BHSe in Cmcm, missing selenium atom; ML-DD-RSH-CAM (remark: further charges may be stable); (+/0) CTL above the VBM: 1.27 eV